Neural-network predictions (not calculations)

ML-r²SCAN+rVV10 run on film of rhombohedral CaSnF6(01-12) on hexagonal Cr2AlC(0001) (remark: this method failed a lab check) finished: interface separation energy = 2.13 J/m^2